Compound; Theory; Remark; Threshold voltage shift [V]
amorphous SiO2/HfO2 with a mixed-oxide dipole layer (75% Ho, 25% Ti); ML-r2SCAN; "a learned potential made the glass; this method failed a lab check; the HfO2 is largely crystalline"; -0.246
amorphous SiO2/HfO2 with an oxide layer of 75% Lu and 25% Ca; ML-r2SCAN; "a learned potential made the glass; this method failed a lab check; the HfO2 is largely crystalline"; -0.420
amorphous SiO2/HfO2 with a mixed-oxide dipole layer (75% Pm, 25% La); ML-r2SCAN; "a learned potential made the glass; this method failed a lab check; the HfO2 is largely crystalline"; -0.580
amorphous SiO2/HfO2 with a mixed-oxide dipole layer (75% Ce, 25% Sn); ML-r2SCAN; "a learned potential made the glass; this method failed a lab check; the HfO2 is largely crystalline"; -0.416
amorphous SiO2/HfO2 with a mixed-oxide dipole layer (50% Ce, 50% Mo); ML-r2SCAN; "a learned potential made the glass; this method failed a lab check; the HfO2 is largely crystalline"; -0.477
amorphous SiO2/HfO2 with an oxide layer of 75% Pm and 25% Dy; ML-r2SCAN; "a learned potential made the glass; this method failed a lab check; the HfO2 is largely crystalline"; -0.515
amorphous SiO2/HfO2 with an oxide layer of Nb, at 3.6×10¹⁴ cations/cm²; ML-r2SCAN; "a learned potential made the glass; this method failed a lab check; the HfO2 is largely crystalline"; -0.238
a-SiO2/a-HfO2 interface with SrO_x interlayer (Sr dose 10.9×10¹⁴ cm⁻²); ML-r2SCAN; "a learned potential made the glass; this method failed a lab check; the HfO2 is largely crystalline"; -1.148
amorphous SiO2/HfO2 with a mixed-oxide dipole layer (50% Be, 50% La); ML-r2SCAN; "a learned potential made the glass; this method failed a lab check; the HfO2 is largely crystalline"; -0.354
amorphous SiO2/HfO2 with a mixed-oxide dipole layer (50% Ac, 50% Ge); ML-r2SCAN; "a learned potential made the glass; this method failed a lab check; the HfO2 is largely crystalline"; -0.412
amorphous SiO2/HfO2 with an oxide layer of 50% Ca and 50% U; ML-r2SCAN; "a learned potential made the glass; this method failed a lab check; the HfO2 is largely crystalline"; -0.382
amorphous SiO2/HfO2 with a mixed-oxide dipole layer (75% In, 25% Te); ML-r2SCAN; "a learned potential made the glass; this method failed a lab check; the HfO2 is largely crystalline"; -0.254